Estimates for ideal, clean interfaces

[ML-estimated r2SCAN+rVV10] orthorhombic titanium digermanide (010) deposited on cubic aluminum phosphide (111)A (remark: this method failed a lab check: work of separation): work of separation = 1.47 J/m²
[ML-estimated r2SCAN+rVV10] C2/m CoGe(001) on P63/mmc Mo2GaC(0001): work of separation = 4.38 J/m²
[ML-estimated r2SCAN+rVV10] hexagonal hafnium diboride (0001) deposited on hexagonal beryllium oxide (0001)A (remark: this method failed a lab check: work of separation): work of separation = 3.44 J/m²
[ML-estimated r2SCAN+rVV10] hexagonal Ti₂GaN (0001) deposited on hexagonal dysprosium (0001): work of separation = 3.11 J/m²
[ML-estimated r2SCAN+rVV10] trigonal Sb₂Te (0001) deposited on monoclinic arsenic trisulfide (010) (remark: this method failed a lab check: work of separation): work of separation = 0.26 J/m²
[ML-estimated r2SCAN+rVV10] cubic lanthanum hexaboride (111) deposited on cubic lithium oxide (111) (remark: this method failed a lab check: work of separation): work of separation = 0.54 J/m²
[ML-estimated r2SCAN+rVV10] rhombohedral barium hexafluorostannate (011̄2) deposited on cubic carbon (100): work of separation = 0.46 J/m²
[ML-estimated r2SCAN+rVV10] Cu(111) on PtSi(111) (MnP structure) (remark: this method has passed no lab check, and failed one on pairs that react): work of separation = 2.74 J/m²